According to ML-r²SCAN+rVV10 with HSE06 band edges, iodine incorporated on the tellurium sublattice in InSiTe [#166] (remark: further charges may be stable) has a (+1/0) defect level below the bottom of the conduction band of 0.0 eV.

At the ML-DFT-HSE06 level, copper incorporated on the beryllium sublattice in BeMgSi2As4 [#82] (remark: further charges may be stable) shows a (+1/0) defect level below the bottom of the conduction band of 1.7 eV.

According to ML-r²SCAN with HSE06 band edges, lanthanum incorporated on the aluminum sublattice in AlZnGeAs3 [#8] (remark: further charges may be stable) has a (+1/0) defect level below the bottom of the conduction band of 0.9 eV.

At the ML-r²SCAN with HSE06 band edges level, iridium incorporated on the yttrium sublattice in YDS [#227] (remark: further charges may be stable) shows a (+1/0) defect level below the bottom of the conduction band of 4.6 eV.

According to ML-DFT-HSE06, lanthanum incorporated on the barium sublattice in barium monoxide [#225] (remark: further charges may be stable) has a (+1/0) defect level below the bottom of the conduction band of 0.0 eV.

At the ML-DD-RSH-CAM level, fluorine incorporated on the oxygen sublattice in C22H18O8Zn [#5] (remark: further charges may be stable) shows a (+1/0) defect level below the bottom of the conduction band of 2.3 eV.

At the ML-DFT-HSE06 level, In on Y's site in YInTeO6 [P312] (remark: further charges may be stable) shows a (+1/0) defect level below the bottom of the conduction band of 3.9 eV.

At the ML-r²SCAN+rVV10 with HSE06 band edges level, Mg on Cu's site in AgCuZnSnSe4 [I-4] (remark: further charges may be stable) shows a (+1/0) defect level below the bottom of the conduction band of 0.0 eV.

According to ML-DFT-HSE06, tellurium incorporated on the antimony sublattice in Cu3Y3Sb4 [#220] (remark: further charges may be stable) has a (+1/0) defect level below the bottom of the conduction band of 0.0 eV.

According to ML-r²SCAN+rVV10 with HSE06 band edges, selenium incorporated on the arsenic sublattice in Ge2SiAs3 [#12] (remark: further charges may be stable) has a (+1/0) defect level below the bottom of the conduction band of 0.0 eV.

According to ML-DFT-HSE06, a vacancy on the lead sublattice in lead(IV) sulfide [#186] (remark: further charges may be stable) has a (+1/0) defect level below the bottom of the conduction band of 0.4 eV.

According to ML-r²SCAN+rVV10 with HSE06 band edges, sulfur on the arsenic site in InCdAsS [#160] (remark: further charges may be stable) has a (+1/0) defect level below the bottom of the conduction band of 0.0 eV.

At the ML-DFT-HSE06 level, Sn on Ga's site in GaAlO3 [R32] (remark: further charges may be stable) shows a (+1/0) defect level below the bottom of the conduction band of 0.7 eV.

At the ML-r²SCAN with HSE06 band edges level, gallium on the nitrogen site in gallium(III) nitride [#216] (remark: further charges may be stable) shows a (+1/0) defect level below the bottom of the conduction band of 0.9 eV.

According to ML-DFT-HSE06, In on Sr's site in SrSb2O6 [P-31m] (remark: further charges may be stable) has a (+1/0) defect level below the bottom of the conduction band of 1.1 eV.

According to ML-r²SCAN+rVV10 with HSE06 band edges, promethium incorporated on the magnesium sublattice in CdSrMg2Se4 [#121] (remark: further charges may be stable; 4f levels left out) has a (+1/0) defect level below the bottom of the conduction band of 0.1 eV.

At the ML-DFT-HSE06 level, a vacancy on the hydrogen sublattice in P9H7NS4Zn [#15] (remark: further charges may be stable) shows a (+1/0) defect level below the bottom of the conduction band of 2.2 eV.

At the ML-r²SCAN+rVV10 with HSE06 band edges level, fluorine incorporated on the selenium sublattice in GaPSe4 [#2] (remark: further charges may be stable) shows a (+1/0) defect level below the bottom of the conduction band of 1.5 eV.

At the ML-r²SCAN with HSE06 band edges level, Ba on Ag's site in Ag2GaAlO4 [P-3m1] (remark: further charges may be stable) shows a (+1/0) defect level below the bottom of the conduction band of 0.0 eV.

According to ML-r²SCAN+rVV10 with HSE06 band edges, an interstitial hydrogen atom in cadmium diarsenide [#98] (remark: further charges may be stable) has a (+1/0) defect level below the bottom of the conduction band of 0.0 eV.

According to ML-DFT-HSE06, bromine incorporated on the sulfur sublattice in Nd10S19 [#86] (remark: further charges may be stable; 4f levels left out) has a (+1/0) defect level below the bottom of the conduction band of 0.0 eV.

According to ML-DFT-HSE06, a vacancy on the beryllium sublattice in strontium fluoroberyllate [#141] (remark: further charges may be stable) has a (+1/0) defect level below the bottom of the conduction band of 8.0 eV.

At the ML-DFT-HSE06 level, manganese incorporated on the niobium sublattice in lutetium niobate [#88] (remark: further charges may be stable) shows a (+1/0) defect level below the bottom of the conduction band of 4.3 eV.

At the ML-r²SCAN with HSE06 band edges level, lanthanum incorporated on the strontium sublattice in Zn2Sr2O2SeS [#156] (remark: further charges may be stable) shows a (+1/0) defect level below the bottom of the conduction band of 0.0 eV.